formula  space group  system  theory  result
Zn₂Zr₂₅Cl₄₈  R3m  -  ML-r2SCAN+rVV10  cell volume per atom 22.8 Å3/atom
CaThBN₃  P1̄  -  ML-r2SCAN meta-GGA  intensity of the strongest IR band 2058 km/mol
TlMnCl3  Pm-3m  (100) surface  ML-r2SCAN+U  ESS − EV (filled surface states) 0.254 eV
La₂H₆BiN₉OS  P1̄  -  ML-r2SCAN with spin–orbit coupling  spin splitting ΔCB 0.0 meV